ML estimates for possibly hypothetical materials (not calculations)

formula, space group, method, hole eff. mass [m0]
Tl3KWO5, P-1, ML-DFT (r2SCAN), 1.73
orthorhombic AgYCaTeS2, No. 63, ML-r2SCAN+rVV10, 0.57